Estimates from a network trained on simulations for possibly hypothetical materials (not calculations)

Compound & Symmetry & System & Method & Remark & Result \\
\hline
EuMgSi(112) slab & Pnma & - & ML-r2SCAN & - & work function Φ 3.31 eV \\
InSb(100)/AlWO$_{4}$(20$\bar{1}$) interface & - & - & ML-r2SCAN+rVV10 & this method failed a lab check & work of separation 0.64 J m⁻² \\
AlTaBr8 & Cmcm & - & ML-evGW0 & - & estimated bandgap 4.36 eV \\
amorphous 53.5La$_{2}$O$_{3}$-14Al$_{2}$O$_{3}$-24.6TiO$_{2}$-7.9Ta$_{2}$O$_{5}$ (mol%) & - & - & ML-r2SCAN+rVV10 & a learned potential made the glass & ΔE$_{f}$ -3.59 eV atom⁻¹ \\
Sc$_{6}$GeSi$_{2}$S$_{3}$ & C2/m & - & ML-HSE06 & - & estimated bandgap 0.00 eV \\
AgVMoTeO$_{8}$(100) slab & P2$_{1}$/c & - & ML-r2SCAN & - & ionization energy 7.15 eV \\
CaNiRuAg & F$\bar{4}$3m & - & ML-r2SCAN & - & plasma frequency ω$_{p}$ 3.90 eV \\
Ti$_{3}$Co$_{2}$Ni & I$\bar{4}$m2 & - & ML-r2SCAN & - & bulk modulus B$_{0}$ 161 GPa \\
F-43m SiGe(110) on Cmcm YBO3(100) & - & - & ML-r2SCAN+rVV10 with HSE06 band edges & - & valence band offset E$_{v}$(film) − E$_{v}$(substrate) 4.52 eV \\
Na2SiO2(OH)2·5H2O & P21 & (100) surface, from the bulk band edges & ML-r2SCAN & - & ionization energy 6.04 eV \\
Tm$_{2}$Ga$_{4}$Sn$_{7}$Ir$_{3}$Pd$_{16}$ & Ibam & - & ML-r2SCAN & - & rigidity modulus 46.1 GPa \\
ZrRu2 on Si(001), with segregated In & - & - & ML-r2SCAN & - & specific interfacial energy -0.03 J m⁻² \\
Mo$_{3}$Si on an AlAs(110) substrate & - & - & ML-r2SCAN & - & specific interfacial energy 1.74 J m⁻² \\
FPdSe & P$\bar{6}$m2 & neutral Se vacancy, Se-rich & ML-r2SCAN & - & energy of formation 1.16 eV \\
LaIr$_{2}$P(110) slab & Cmcm & - & ML-r2SCAN & - & work function Φ 2.74 eV \\
LiCd$_{2}$AlTe$_{4}$ & Pmn2$_{1}$ & Al vacancy & ML-HSE06 & further charges may be stable & (0/-1) defect level above the top of the valence band 0.87 eV \\
a-SiO$_{2}$/(Mo,Ta)O$_{x}$/a-HfO$_{2}$ (Mo:Ta = 75:25 in the interlayer) & - & - & ML-r2SCAN & a learned potential made the glass; this method failed a lab check; the HfO2 is largely crystalline & V$_{th}$ shift -0.265 V \\
amorphous Ti89Cu11 oxide & - & - & ML-r2SCAN+rVV10 & a learned potential made the glass & density (d) 4.08 g cm⁻³ \\
Co8Re3Si3Sn10W6 & R3c & - & ML-r2SCAN & - & plasma frequency ω$_{p}$ 1.51 eV \\
Co(10$\bar{1}$0)/single-layer MoSi$_{2}$N$_{4}$ contact & - & - & ML-r2SCAN+rVV10 with HSE06 band edges & this method failed a lab check & electron barrier height 0.05 eV \\
CdCr2Se3S & Imm2 & (107) surface, from the bulk band edges & ML-r2SCAN+rVV10 & - & ionization energy 5.63 eV \\
K$_{6}$Hf$_{2}$CoSe$_{4}$S$_{4}$ & P$\bar{1}$ & at 300 K & ML-r2SCAN+rVV10 & - & lattice thermal conductivity κ$_{l}$ in the absence of isotopic disorder 0.77 W/m·K \\
Zn3Te2Se & Imm2 & neutral Se vacancy, Se-rich & ML-r2SCAN+rVV10 & - & energy of formation 3.86 eV \\
Fe$_{52}$Ti$_{36}$P$_{12}$ glass & - & - & ML-r2SCAN & a learned potential made the glass & ΔE$_{f}$ -0.23 eV atom⁻¹ \\